Surrogate-model predictions

CaCd$_{2}$Sb$_{2}$(01$\bar{1}$1) (P$\bar{3}$m1) on top of KLaTe$_{2}$(01$\bar{1}$2) (R$\bar{3}$m) / ML-predicted r2SCAN+rVV10 / work per unit area to separate the interface into two free surfaces 1.1 J/m2
Sr(10$\bar{1}$0) (P6$_{3}$/mmc) on top of FePt(101) (P4/mmm) / ML-predicted r2SCAN+rVV10 / work per unit area to separate the interface into two free surfaces 2.44 J/m2
Pm-3m ZrRu(100) on P63/mcm Sc5Si3(10-10) / ML-predicted r2SCAN+rVV10 / work per unit area to separate the interface into two free surfaces 4.66 J/m2
I41/amd Sn(110) on R-3m PtCoO2(01-12) / ML-predicted r2SCAN+rVV10 / work per unit area to separate the interface into two free surfaces 1.66 J/m2
CaNb$_{2}$O$_{6}$(100) (Pbcn) on top of InGaN$_{2}$(100) (Pmc2$_{1}$) [wurtzite (11-20)] / ML-predicted r2SCAN+rVV10 / work per unit area to separate the interface into two free surfaces 1.11 J/m2
P6/mmm ThNi2(0001) on I4/mmm Ba2ZrS4(001) / ML-predicted r2SCAN+rVV10 (remark: this method failed a lab check: work of separation) / work per unit area to separate the interface into two free surfaces 1.49 J/m2
TiSe(10$\bar{1}$0) (P6$_{3}$/mmc) on top of SrHg(111) (Pm$\bar{3}$m) / ML-predicted r2SCAN+rVV10 / work per unit area to separate the interface into two free surfaces 1.15 J/m2
In(001) (I4/mmm) on top of Na$_{2}$HgO$_{2}$(110) (I4/mmm) / ML-predicted r2SCAN+rVV10 (remark: this method failed a lab check: work of separation) / work per unit area to separate the interface into two free surfaces 0.56 J/m2